Surrogate-model predictions

monoclinic HfO2, Cu_i-Cu_i complex | ML-predicted HSE06 | binding energy (positive if they attract) (Cu_i(+1) + Cu_i(+1) → Cu_i–Cu_i(+2)): 0.14 eV
hexagonal GaN, Cu_Ga-Si_Ga complex | ML-HSE06 | binding energy (positive if they attract) (Cu_Ga(-2) + Si_Ga(+1) → Cu_Ga–Si_Ga(-1)): 1.02 eV
4H-SiC, magnesium replacing a carbon atom paired with nitrogen in place of one carbon atom | estimated HSE06 | defect-pair binding energy for Mg_C(-1) + N_C(+1) → Mg_C–N_C(0): 0.99 eV